Crystal; Theory; Remark; Formation energy [eV/atom]
amorphous Si81P19 (mass density 2.454 g cm⁻³); ML-r2SCAN+rVV10; a learned potential made the glass; 0.16